Estimated by a model fitted to DFT

Calculations on the Ta–N complex (Ta_Ga–N_i) in hexagonal GaN with estimated HSE06 yield a pairing energy for (Ta_Ga–N_i)^{-} formed from Ta_Ga^{0} + N_i^{-} (energy released on pairing) of 1.69 eV.